Please note that all values here are machine-learned estimates of the indicated method's results, not actual calculations or measurements. Some random noise has been added.

At the ML-predicted DFT-r2SCAN level, the bulk-to-interface transfer energy (dopant energy at the best interface site minus that in the semiconductor) for a single Ti interstitial in the interfacial region of Al<sub>0.9</sub>Mg<sub>0.1</sub>O<sub>1.45</sub>/SiGe(100) (remark: an idealized interface; a learned potential made the glass) is -2.1 eV.
Checked the ML-predicted DFT-r2SCAN solute segregation energy (energy with the dopant at its preferred interface site less that with it in the semiconductor) for an extra Sc atom between lattice sites sitting between the AuCu film and the SiGe(110) surface (remark: an idealized interface) and got about -2.2 eV.
For reference, the ML-predicted DFT-r2SCAN segregation energy (final minus initial energy as the dopant leaves the semiconductor interior for the best interface site) for Si on a host lattice site at the boundary between Ge(111) and a film of Ir<sub>2</sub>Si (remark: an idealized interface) is -0.6 eV.
For reference, the ML-predicted DFT-r2SCAN dopant segregation energy for Ga on the Si sublattice placed at the Rh-on-SiGe(100) interface (remark: an idealized interface) is -0.2 eV.
Property: dopant segregation energy; system: Mg on the Si sublattice at the interface that SiGe(100) forms with Os (hcp) (remark: an idealized interface); ML-predicted DFT-r2SCAN value: -2.25 eV.
This section concerns the Mn_i defect at the interface of MoN on Si(100) (remark: an idealized interface), whose minimum segregation energy (interface minus semiconductor interior, at the most favourable site) in ML-predicted DFT-r2SCAN is about -1.02 eV.
The ML-predicted DFT-r2SCAN prediction for the dopant segregation energy of the Sn-on-Si substitution at an interface site in the Li/SiGe(110) stack (remark: an idealized interface) is -0.88 eV.
ML-predicted DFT-r2SCAN puts the segregation energy (energy change on moving the dopant from inside the semiconductor to its most stable interface site) for one Te atom in place of a host Ge atom in the interfacial region of WSi<sub>2</sub> (MoSi2 type)/Ge(110) (remark: an idealized interface) at about -2.1 eV.
